Surrogate-model predictions

At the ML-hybrid DFT (HSE06) level, C at the Al position neighboring C at the Al position (C_Al–C_Al) in wurtzite AlN (#186) (remark: shallow levels aren't counted) shows an ε(−2/−4) − Ev of 5.19 eV.
According to ML-predicted hybrid DFT (HSE06), the Cu interstitial neighboring the H interstitial (Cuᵢ–Hᵢ) in sapphire (Al₂O₃) has an E_bind (EF = Ev + Eg/2, isolated defects minus complex) of 0.04 eV.
According to estimated hybrid DFT (HSE06), Ge at the C position neighboring In at the Si position (Ge_C–In_Si) in 4H-SiC has an E_bind (Ge_C (q = +1) + In_Si (q = 0) ⇌ (Ge_C-In_Si) (q = +1), isolated defects minus complex) of 0.62 eV.
According to ML-predicted DFT (r2SCAN), migration of the Te interstitial in tetragonal O3 Sr1 Ti1 (#140) (tetragonal, q=0) has a migration barrier of 1.19 eV.
At the surrogate DFT (r2SCAN) level, migration of the Si interstitial in cubic S1 Zn1 (#216) (zinc-blende, q=+4) shows a migration barrier of 2.09 eV.
According to ML-estimated hybrid DFT (HSE06), In at the B position neighboring an As vacancy (In_B–V_As) in cubic BAs (remark: shallow levels aren't counted) has an ε(+1/0) − Ev of 0.63 eV.
According to ML-predicted hybrid DFT (HSE06), an O vacancy neighboring the Mn interstitial (V_O–Mnᵢ) in B4 ZnO (remark: shallow levels aren't counted) has an ε(+2/+1) − Ev of 1.66 eV.
According to ML-DFT (r2SCAN), Mo migration by the interstitial mechanism in ZrO2 (P42/nmc) (tetragonal, charge +2) has a migration barrier of 2.23 eV.
According to estimated hybrid DFT (HSE06), O at the N position neighboring Y at the Si position (O_N–Y_Si) in β-Si₃N₄ has an E_bind (O_N (q = -3) + Y_Si (q = -1) ⇌ (O_N-Y_Si) (q = -4), isolated defects minus complex) of -0.59 eV.
According to surrogate hybrid DFT (HSE06), Te at the O position neighboring W at the Ga position (Te_O–W_Ga) in monoclinic Ga₂O₃ (remark: shallow levels aren't counted) has an ε(+1/0) − Ev of 3.41 eV.
According to ML-predicted hybrid DFT (HSE06), Zn on Be's site next to interstitial H in wurtzite BeO (P63mc) (remark: shallow levels aren't counted) has an ε(−1/−3) − Ev of 9.06 eV.
According to ML-estimated hybrid DFT (HSE06), interstitial F next to interstitial Fe in h-BN (P63/mmc) (remark: shallow levels aren't counted) has an ε(+1/0) − Ev of 1.98 eV.
At the surrogate hybrid DFT (HSE06) level, Se at the S position neighboring a S vacancy (Se_S–V_S) in 2H-WS₂ shows an E_bind (Se_S (q = 0) + V_S (q = -1) ⇌ (Se_S-V_S) (q = -1), isolated defects minus complex) of 0.06 eV.
At the ML-predicted hybrid DFT (HSE06) level, Fe at the Ti position neighboring the Na interstitial (Fe_Ti–Naᵢ) in anatase TiO₂ (#141) shows an E_bind (Fe_Ti (q = +1) + Naᵢ (q = +1) ⇌ (Fe_Ti-Naᵢ) (q = +2), isolated defects minus complex) of 0.03 eV.
According to ML-hybrid DFT (HSE06), Ca on Zn's site next to a vacancy of Zn in zinc-blende ZnSe (F-43m) has an E_bind (Ca_Zn (q = 0) + V_Zn (q = +1) ⇌ (Ca_Zn-V_Zn) (q = +1), isolated defects minus complex) of 0.42 eV.
According to ML-predicted hybrid DFT (HSE06), Hf at the Ga position neighboring Sn at the Ga position (Hf_Ga–Sn_Ga) in 3C-GaP (remark: shallow levels aren't counted) has an Ec − ε(+1/0) of 0.03 eV.
According to ML-estimated hybrid DFT (HSE06), Ca on Hf's site next to W on Hf's site in HfO2 (Pca21) (remark: shallow levels aren't counted) has an ε(−2/−3) − Ev of 5.13 eV.
According to estimated hybrid DFT (HSE06), S on Sb's site next to Te on Sb's site in zinc-blende GaSb (F-43m) has an E_bind (S_Sb (q = -1) + Te_Sb (q = +1) ⇌ (S_Sb-Te_Sb) (q = 0), isolated defects minus complex) of 0.44 eV.
According to surrogate hybrid DFT (HSE06), C at the O position neighboring Y at the Si position (C_O–Y_Si) in α-quartz SiO₂ (#154) has an E_bind (n-type limit, EF = Ec, isolated defects minus complex) of -1.16 eV.
At the ML-estimated hybrid DFT (HSE06) level, Mg at the Hf position neighboring Zn at the Hf position (Mg_Hf–Zn_Hf) in monoclinic ordered Hf₀.₅Zr₀.₅O₂ (#7) (an ordered alloy) shows an E_bind (Mg_Hf (q = -1) + Zn_Hf (q = -1) ⇌ (Mg_Hf-Zn_Hf) (q = -2), isolated defects minus complex) of 0.94 eV.
According to estimated hybrid DFT (HSE06), W at the Ga position neighboring the Be interstitial (W_Ga–Beᵢ) in wurtzite GaN (remark: shallow levels aren't counted) has an ε(+4/+3) − Ev of 0.99 eV.
At the estimated hybrid DFT (HSE06) level, Be migration by the vacancy mechanism in C (Fd-3m) (diamond-cubic, on C's site, paired with a vacancy of C, charge +2) shows a migration barrier of 5.18 eV.
At the ML-predicted hybrid DFT (HSE06) level, Lu on Si's site next to P on Si's site in HfSiO4 (I41/amd) (remark: shallow levels aren't counted) shows an ε(−2/−4) − Ev of 6.73 eV.
At the surrogate hybrid DFT (HSE06) level, Ti on Ge's site next to Zn on Ge's site in diamond-cubic Ge (Fd-3m) shows an E_bind (n-type limit, EF = Ec, isolated defects minus complex) of 0.03 eV.
At the estimated hybrid DFT (HSE06) level, Ba at the Mg position neighboring the C interstitial (Ba_Mg–Cᵢ) in periclase (MgO) shows an E_bind (Ba_Mg (q = 0) + Cᵢ (q = -1) ⇌ (Ba_Mg-Cᵢ) (q = -1), isolated defects minus complex) of 0.42 eV.
At the estimated hybrid DFT (HSE06) level, a substitutional Zn impurity neighboring the Fe interstitial (Zn_Si–Feᵢ) in diamond cubic Si (remark: shallow levels aren't counted) shows an Ec − ε(+1/0) of 0.99 eV.
At the surrogate DFT (r2SCAN) level, O-vacancy-assisted migration of O-site I in tetragonal O4 Si1 Zr1 (#141) (zircon-type, q=+3) shows a migration barrier of 3.06 eV.
According to surrogate DFT (r2SCAN), migration of the Co interstitial in rhombohedral Al1 La1 O3 (#167) (rhombohedral, q=+1) has a migration barrier of 1.93 eV.
According to ML-estimated hybrid DFT (HSE06), Al on Ga's site next to O on As's site in zinc-blende GaAs (F-43m) has an E_bind (neutral defects, isolated defects minus complex) of 0.45 eV.
According to ML-estimated hybrid DFT (HSE06), an indium–zinc divacancy (V_In–V_Zn) in monoclinic Ga1 In1 O4 Zn1 (#10) (an ordered alloy) has an E_bind (V_In (q = -3) + V_Zn (q = -2) ⇌ (V_In-V_Zn) (q = -5), isolated defects minus complex) of -1.75 eV.
At the ML-estimated DFT (r2SCAN) level, B migration by the vacancy mechanism in ZrN (Fm-3m) (rock-salt, on Zr's site, paired with a vacancy of Zr) shows a migration barrier of 3.07 eV.
According to ML-predicted DFT (r2SCAN), Ca-vacancy-assisted migration of Ca-site Ni in cubic Ca1 F2 (#225) (fluorite-type, q=-2) has a migration barrier of 1.91 eV.